Estimates from a network trained on simulations.

[ML-r2SCAN meta-GGA] tetragonal TiMgAg (No. 107): lowest plasmon = 11.4 eV